Al5S8 [No. 216]
functional: ML-DFT (PBEsol)
bulk modulus B: 72 GPa

LaCrSb2 [Pm]
functional: ML-DFT (r2SCAN)
bulk modulus B: 62 GPa

Y2Bi2MoWN8 [P4/mmm]
functional: ML-DFT (r2SCAN)
bulk modulus B: 131 GPa

Er2ZrS5 [No. 12]
functional: ML-r²SCAN+rVV10
bulk modulus B: 52 GPa

CrMnAl2 [No. 99]
functional: ML-DFT (r2SCAN)
bulk modulus B: 99 GPa

LaYNi2Ge2 [No. 164]
functional: ML-DFT (r2SCAN)
bulk modulus B: 99 GPa

HfGe7O16 [No. 69]
functional: ML-DFT (r2SCAN)
bulk modulus B: 249 GPa

CoNbO4 [No. 12]
functional: ML-r²SCAN+rVV10
bulk modulus B: 207 GPa

Nb4TlS2 [No. 139]
functional: ML-DFT (PBEsol)
bulk modulus B: 100 GPa

Cs2Rb4Mo2O9 [No. 199]
functional: ML-DFT (r2SCAN)
bulk modulus B: 24 GPa

K2Ge2As4Se3 [No. 1]
functional: ML-r²SCAN+D4
bulk modulus B: 17 GPa

Nb5Pd [No. 12]
functional: ML-DFT (r2SCAN)
bulk modulus B: 185 GPa

Li2Ga4SnBiSb2Te4 [P1]
functional: ML-DFT (r2SCAN)
bulk modulus B: 32 GPa

AlHf2O3 [No. 63]
functional: ML-DFT (r2SCAN)
bulk modulus B: 185 GPa

IrTaNbO7 [No. 8]
functional: ML-DFT (r2SCAN)
bulk modulus B: 183 GPa

Ca11Mg11Nb5V5O32 [No. 2]
functional: ML-DFT (r2SCAN)
bulk modulus B: 158 GPa